According to ML-r2SCAN on a learned potential's paths, diffusion of interstitial Al in SrAl$_{2}$S$_{4}$ (strontium thioaluminate) (Fddd, no. 70) (ion charge: 1, path: the easiest) has a migration barrier of 0.9 eV.
At the ML-r2SCAN, quasi-harmonic to first order level, Sc2ZrTaBi2 (Immm) shows a mean linear thermal expansion at 300 K by r2SCAN of 10 10⁻⁶/K.
At the ML-DFT-HSE06 level, MgHfSe$_{3}$ (R3, no. 146) shows a formation energy of -1.4 eV/atom.
At the ML-r2SCAN with HSE06 band edges level, Sr$_{5}$Si$_{3}$ deposited on ZnSe(110) (remark: this method failed a lab check) shows an electron barrier of 0.6 eV.
According to ML-r2SCAN with HSE06 band edges, Cu deposited on α-Ga$_{2}$O$_{3}$(11$\bar{2}$0) (remark: this method failed a lab check) has an electron barrier of 1.1 eV.
At the ML-DFT-r2SCAN level, Hf2ON2 (Cmc21) shows an electronic permittivity by r2SCAN of 5.5.
According to ML-r2SCAN+rVV10, the (001) surface of K9Y2InAs6 (C2) (from the bulk band edges) has an ionization energy of 2.2 eV.
At the ML-DFT-r2SCAN level, Al$_{2}$O$_{3}$ with a crystalline TaTiC$_{2}$ metal gate (remark: a learned potential made the glass) shows a unrelaxed work of separation of 1.2 J/m².
According to ML-DFT-HSE06, O on N's site in Ba3NF3 (P21/m) (remark: further charges may be stable) has a transition level above valence band (+1/0) of 2.2 eV.
At the ML-DFT-r2SCAN level, NiSb on AlGaN2(0001) shows an interface energy of 1.6 J/m².
According to ML-RPBE, a (210)-oriented Na$_{2}$CaPuO$_{4}$ surface (P2/m, no. 10) has an adsorption energy of OH by RPBE of 0.3 eV.
At the ML-r2SCAN+rVV10 level, IrO$_{2}$(110) on InP(100), lattice match 2 (remark: this method failed a lab check) shows a work of separation of 2.4 J/m².
At the ML-r2SCAN+rVV10 with HSE06 band edges level, Pt$_{3}$Sn(111) on Y$_{2}$O$_{3}$(110) shows an electron barrier of 2.9 eV.
At the ML-DFT-r2SCAN level, amorphous Zn69Nb27Si4 (remark: a learned potential made the glass) shows a density of 7.6 g/cm³.
At the ML-vdW-DF-cx level, HfReSi (P-62m) shows a formation energy of -0.8 eV/atom.
At the ML-r2SCANh level, LiYZr$_{11}$O$_{23}$ (P1, no. 1) shows an electronic permittivity of 5.0.
According to an ML model of a dielectric-dependent hybrid + SOC, the junction between Ca$_{0.5}$Sr$_{0.5}$SnO$_{3}$ and YScO$_{3}$, (001) orientation, at the in-plane lattice constant of SrTiO$_{3}$ (remark: this method failed a lab check) has an electron barrier from the first layer into the second of 2.7 eV.
According to ML-DFT-r2SCAN, CaTi on amorphous ZrO2 (remark: a learned potential made the glass; this method failed a lab check) has an effective work function of 3.6 eV.
According to ML-DFT-r2SCAN, Na$_{2}$La$_{2}$Hf$_{3}$O$_{10}$ (I4/mmm, no. 139) (remark: without LO-TO splitting) has a highest zone-center phonon frequency of 812 cm-1.
At the ML-r2SCAN+rVV10 level, CuPd(110) on ScPO$_{4}$(100) (remark: this method failed a lab check) shows a work of separation of 0.7 J/m².
According to ML-r2SCAN+rVV10, Ca3V2Br2F14 (P-1) has a mean electron effective mass of 13 m_e.
According to ML-DFT-r2SCAN, a (001)-oriented AlPC$_{2}$ surface (I$\bar{4}$2d, no. 122) has an ionization energy of 5.3 eV.
According to ML-r2SCAN+rVV10 with HSE06 band edges, RbTmS$_{2}$(0001) on top of InGaAs$_{2}$(100) [zincblende (110)] (remark: 4f levels left out) has a valence offset (film less substrate) of 0.5 eV.
At the ML-DFT-r2SCAN level, amorphous Hf90Mo10 oxynitride with 18% N (remark: a learned potential made the glass) shows a static dielectric constant of 21.
According to ML-r2SCAN+rVV10, a neutral S vacancy in Lu2MnS4 (Fd-3m) (S-rich) has a formation energy of 4.8 eV.
At the ML-r2SCAN, quasi-harmonic to first order level, CaZnOS (calcium zinc oxysulfide) (Cmc2$_{1}$, no. 36) shows a mean linear thermal expansion at 300 K by r2SCAN of 10 10⁻⁶/K.
At the ML-DFT-r2SCAN level, Ba$_{2}$Mn$_{7}$Ni$_{3}$Ru$_{3}$C$_{7}$ (P6$_{3}$mc, no. 186) shows a plasma frequency of 1.4 eV.
At the ML-r2SCAN+rVV10 level, Nb$_{4}$Sn$_{3}$Pb$_{3}$Se$_{2}$S$_{10}$ (P4/mmm, no. 123) shows an estimated band gap of 0.0 eV.
According to ML-DFT-HSE06, W on Nb's site in Nb2O5 (P21/m) (remark: further charges may be stable) has a transition level above valence band (+1/0) of 3.5 eV.
According to ML-DFT-PBEsol, V$_{3}$Ge (P4$_{2}$/n, no. 86) has a shear modulus of 71 GPa.
According to ML-r2SCAN with hybrid band edges, amorphous Si0.9Y0.1O1.95 on SiGe (remark: a learned potential made the glass; this method failed a lab check) has an electron barrier of 3.4 eV.
At the ML-DFT-r2SCAN level, the Mg–Os exchange defect in MgInOs (P4mm, no. 99) (charge: 0) shows an energy to exchange two nearby atoms of 1.3 eV.